# ML estimates for materials that may not exist

the Cu3C(111) surface in No. 221 was studied in ML-DFT (r2SCAN), where its work function equals 4.98 eV.
the Ba7SrTlCdAg3(01-11) surface in No. 164 was studied in ML-DFT (r2SCAN), where its work function equals 2.37 eV.